Estimates, from a fitted model

compound | ML-estimated energy of formation [eV/atom]
LaO₃Sm | -3.78
CdO₄Sc₂ (space group Fd3̄m, #227) | -3.19
B₃P₃S₁₂SrTe | -0.61
TiTe3 | -0.64
HfAl₀.₄₅Zn₂.₅₅ | -0.34
CoHg₃ | 0.10
As₃MoNa₃ | -0.41
TbAl₀.₅Zn₂.₅ | -0.46